Machine-learning estimates for known or invented materials (not first-principles results):

| crystal | symmetry | functional | result |
|---|---|---|---|
| C2/m Ni₃Sn₄(001)/Pbcn Rh₂O₃(100) | - | ML-r2SCAN+rVV10 | shortest distance across 1.95 Å |
| Ca₂ScPd₂ | P4/mbm, No. 127 | ML-DFT (r2SCAN) | resistivity times mean free path 23.2 ×10⁻¹⁶ Ω m² |